Properties predicted by machine learning for known or invented materials:

* BaPd2Ag (space group R-3m, no. 166): ML-r2SCAN meta-GGA formation energy per atom -0.4 eV/atom
* As3Sn (space group I4/mmm, no. 139): ML-r2SCAN+rVV10 formation energy per atom 0.1 eV/atom
* Ba4La6In3Ga2 (space group Pm, no. 6): ML-r2SCAN meta-GGA formation energy per atom -0.4 eV/atom
* RuNiIr14 (space group P4/mmm, no. 123): ML-r2SCAN meta-GGA formation energy per atom 0.0 eV/atom
* Cs3VCd3Se6 (space group Ama2, no. 40): ML-r2SCAN meta-GGA formation energy per atom -1.1 eV/atom
* CuRh2Ge4 (space group C2/m): ML-r2SCAN meta-GGA formation energy per atom -0.2 eV/atom
* NiInNpO6 (space group P-31c): ML-r2SCAN+U formation energy per atom -2.1 eV/atom
* Li4Mg2ZnNb2S9 (space group C2/m, no. 12): ML-HSE06+D3 formation energy per atom -1.3 eV/atom
* Sc4Cu3Au (space group Pmmm, no. 47): ML-r2SCAN meta-GGA formation energy per atom -0.4 eV/atom
* Na2Fe2NpO6 (space group C2/m, no. 12): ML-r2SCAN+U formation energy per atom -2.2 eV/atom
* KTaSiO5 (space group P1): ML-r2SCAN meta-GGA formation energy per atom -3.0 eV/atom
* CsTaP2 (space group C2/c, no. 15): ML-r2SCAN meta-GGA formation energy per atom -0.6 eV/atom
* LaThCo4 (space group R3m, no. 160): ML-r2SCAN meta-GGA formation energy per atom 0.0 eV/atom
* YPdSn (space group Pnma, no. 62): ML-r2SCAN meta-GGA formation energy per atom -1.0 eV/atom
* Y8Ru2Pd (space group C2/m, no. 12): ML-r2SCAN meta-GGA formation energy per atom -0.3 eV/atom
* Th3Sc2Ti12Bi3 (space group Amm2, no. 38): ML-DFT (PBEsol) formation energy per atom -0.1 eV/atom